Estimated by a model fitted to DFT

Within ML-HSE06, the nearest-neighbour configuration of the F_i defect and an extra Ni atom between lattice sites in diamond cubic Si [Fd-3m] is found to have a pair binding energy at total charge -1 of 0.36 eV.
Within estimated HSE06, Fe on Al's site next to O on N's site in wurtzite AlN (remark: shallow levels aren't counted) is found to have a (+1/0) level measured from the valence band maximum of 2.34 eV.